tungsten(IV) sulfide (R3m), W on the S site, growth conditions giving the lowest defect formation energy by ML-r2SCAN+rVV10 with HSE06 band edges (remark: further charges may be stable) -> energy of defect formation with the Fermi level at the gap centre 5.13 eV
LaxY1−xInO3 (x = 0.5)/BaxSr1−xZrO3 (x = 0.5) (substrate: BaSnO3(001)) by an ML model of a dielectric-dependent hybrid + spin-orbit coupling (remark: this method failed a lab check) -> valence band discontinuity ΔE_v (positive if higher in La0.5Y0.5InO3) 0.50 eV
amorphous Se32Si42Te26 by ML-r2SCAN+rVV10 (remark: a learned potential made the glass) -> formation energy per atom (E_form) -0.14 eV atom⁻¹
Pn-3m Cu2O(110) on Pm-3n V3Si(110) by ML-r2SCAN+rVV10 (remark: this method failed a lab check) -> separation work 4.73 J/m^2
GeRu2O6 (Immm), (010) slab, from the bulk band edges by ML-HSE06 -> ionization energy 7.58 eV
Zn3BeSe4 (P-43m), Al substitutional on Be by ML-HSE06 (remark: further charges may be stable) -> ε(+/0) − E_v 2.98 eV
carborundum (R3m), Nb substitutional on Si by ML-HSE06 (remark: further charges may be stable) -> ε(+/0) − E_v 1.85 eV
Be4Al7BO16 (P1) by ML-r2SCAN+U -> predicted energy gap 6.95 eV
Li3PSe4 (I-42m), (102) surface by ML-r2SCAN -> r²SCAN ΔE_ads(H) 0.69 eV
Cu2BeSiSe4 (Pmn21) by ML-r2SCAN -> static k value 9.4
RbI(110) (Fm-3m)/CuGaSe2(101) (I-42d) interface by ML-r2SCAN+rVV10 with HSE06 band edges -> valence band discontinuity ΔE_v (positive if higher in RbI) -1.65 eV
In7SbP2PdO14 (P21) by ML-r2SCAN -> predicted energy gap 1.19 eV
Ge24PN31 (R3m) by ML-r2SCAN -> CBM effective mass 0.267 m₀
La2MgZnS5 (Cmc21) by ML-r2SCAN -> predicted energy gap 1.66 eV
AlP(110) (F-43m) with a Ru(10-11) (P63/mmc) overlayer by ML-r2SCAN+rVV10 with HSE06 band edges (remark: this method failed a lab check) -> electron Schottky barrier 0.57 eV
indium monophosphide (F-43m), Mg substitutional on In by ML-HSE06 (remark: further charges may be stable) -> acceptor ionization energy (0/-) 0.04 eV